Output of a DFT surrogate for known or invented materials (not simulated directly)

Task: estimate the ML-r2SCAN+rVV10 result for Ti2Al6Se3S4 (Cm).
Answer: incompressibility 42 GPa